Formula & Space group & Case & Theory & Remark & Result \\
\hline
orthorhombic CaY$_{2}$PdAu$_{2}$Al$_{3}$ & Amm2, No. 38 & - & ML-r²SCAN & - & estimated VBM–CBM gap 0.0 eV \\
monoclinic CsUCrCuI$_{9}$ & C2, No. 5 & - & ML-r2SCAN+U+rVV10 & - & CBM effective mass 6 mₑ \\
La3TiO6 & Cmc21 & at 300 K & ML-r²SCAN & - & lattice thermal conductivity κ$_{pure}$ of isotopically pure material 2.8 W m-1 K-1 \\
GaAs (110)/AlInAs$_{2}$ (100) [zincblende (110)] interface & - & - & ML-r2SCAN+rVV10 & this method failed a lab check & work of separation 1.7 J/m^2 \\
monoclinic Sc$_{4}$Ti$_{4}$Al$_{2}$InAs$_{3}$N$_{7}$ & Pm, No. 6 & (012) slab & ML-r²SCAN & - & work function 3.6 eV \\
triclinic C$_{26}$H$_{8}$F$_{2}$N$_{4}$S$_{4}$ & P$\bar{1}$, No. 2 & (001) slab, from the bulk band edges & ML-HSE06 & - & ionisation energy 5.5 eV \\
LaAl$_{0.75}$In$_{0.25}$O$_{3}$/AgTa$_{0.25}$Nb$_{0.75}$O$_{3}$ on a (001) AgNbO$_{3}$ substrate & - & - & an ML model of a dielectric-dependent hybrid with spin–orbit coupling & this method failed a lab check & electron barrier from the first layer into the second layer -3.1 eV \\
Hf6MnAg5 & Immm & (011) surface & an ML model of the study of adsorption in HSE06 (starting from r2SCAN+rVV10's structures) & - & E$_{ads}$(S) from HSE06 -3.4 eV \\
a-Te$_{0.62}$As$_{0.27}$Ge$_{0.11}$ & - & - & ML-r2SCAN with HSE06's shift & a learned potential made the glass; this method failed a lab check & estimated Tauc band gap 0.7 eV \\
tetragonal K$_{2}$ZnGeSe$_{4}$ & I$\bar{4}$2m, No. 121 & (110) slab & ML-r²SCAN & - & ionisation energy 3.5 eV \\
Pm-3m RuAl(100) on P42/mnm ZnF2(101), fit 4 & - & - & ML-r2SCAN+rVV10 & this method failed a lab check & work of separation 1.6 J/m^2 \\
rhombohedral Na$_{12}$Zr$_{3}$Sc$_{3}$Al & R$\bar{3}$, No. 148 & - & ML-r2SCAN+rVV10 & - & shear elastic modulus 8 GPa \\